These calculated values have been blurred a little, so none is exact.

Evaluating the segregation energy with respect to a bulk site for a-Mo₀.₃₃Si₀.₆₇/Si (contact sample 1, dopant: As_Si, plane 4, site 1, NN: 4 Si) with approximate r2SCAN (Ansatz, on VASP's structure) gives -0.12 eV.
Approximate r2SCAN puts the binding energy of the complex (Ag(Zn) (q = 0) + Na(Zn) (q = -1) -> (Ag(Zn)–Na(Zn)) (q = -1), positive = bound) for the (Ag(Zn)–Na(Zn)) defect complex in ZnO (remark: a level of Na_Zn may be missing) at about -0.10 eV.
For the (Cd(In)–Sn(In)) defect complex in InP, we find the approximate r2SCAN lowest energy found relative to the nearest-neighbour configuration for defects 5.91 Å apart in charge state 0 to be about 0.03 eV.
For a-Ti₀.₅₀Si₀.₅₀/Si (contact sample 14, dopant: As_Si, plane 4, site 1, NN: 4 Si), we find the approximate r2SCAN (VASP, unrelaxed, k points: 4) segregation energy with respect to a bulk site to be about -0.3 eV.
The approximate HSE06+SOC prediction for the electron barrier from In₀.₈₁₂₅Al₀.₁₈₇₅As₀.₃₁₂₅P₀.₆₈₇₅ into InP of In0.8125Al0.1875As0.3125P0.6875/InP on InP(110) is -0.1 eV.
The value we adopt for the approximate HSE06 acceptor ionization energy (1−/0) of the (C(Si)–Sc(Si)) defect complex in 4H-SiC is about 0.6 eV.
Q: What is the approximate HSE06 binding energy of the complex (neutral pair from neutral constituents, positive = bound) for the (Ge(Al)–Y(Al)) defect complex in AlN? A: 0.39 eV.
The approximate HSE06+SOC value of the hole barrier from In₀.₁₈₇₅Al₀.₈₁₂₅Sb into InSb for the In₀.₁₈₇₅Al₀.₈₁₂₅Sb/InSb heterojunction on InAs₀.₂₅Sb₀.₇₅(001) is -0.43 eV.
The approximate r2SCAN unrelaxed W_sep for the HfO₂–crystalline Cr interface, interfacial oxygen 4.5 nm⁻² (remark: a learned potential made the glass) is 3.30 J/m^2.
At the approximate r2SCAN+rVV10 level, the unrelaxed work of adhesion for single-layer PbI₂ contacted by 1T-TaS₂ is about 0.4 J/m^2.
With approximate r2SCAN, the lowest energy found relative to the nearest-neighbour configuration for defects 3.61 Å apart in charge state -3 for the (B(C)–Mg(Si)) defect complex in 4H-SiC (P6₃mc) (remark: B_C–Mg_Si can rearrange into a lower defect) is -0.97 eV.
Property: segregation energy with respect to a bulk site; system: a-Ti₀.₅₀Ge₀.₅₀/Ge (contact sample 1, dopant: B_Ge, plane 2, site 2, NN: 4 Ge); approximate r2SCAN (Ansatz, on VASP's structure, k points: 4) value: about 0.0 eV.
For a vacancy of Ca next to a vacancy of Ca in CaF2 (Fm-3m) (remark: v_Ca–v_Ca(-3) may not be converged; v_Ca–v_Ca(-4) may not be converged), the approximate r2SCAN (4−/3−) charge transition level above the VBM is 2.7 eV.
The approximate HSE06 max. E_TS over solute jumps for vacancy-assisted diffusion of substitutional O on Se sites in bulk 2H-WSe₂ (net charge 0) is 3.14 eV.
For the (Mg(Zr)–Hᵢ) defect complex in monoclinic ZrO₂ (remark: the host may rearrange around Mg_Zr–H_i(+1)), the metastable (0/1+) charge transition level above the VBM expected from approximate r2SCAN is about 0.6 eV.
For Pb in place of Ge or Si at the interface of Ge on Si(001) (1.69×10¹⁴ per cm²), the E(impurity at interface) − E(impurity in bulk Ge) expected from approximate HSE06 is 0.0 eV.
In the case of the (N(O)–V(O)) defect complex in rutile GeO₂ (P4₂/mnm), the (1+/2+) charge transition level above the VBM from approximate HSE06 is about 0.88 eV.
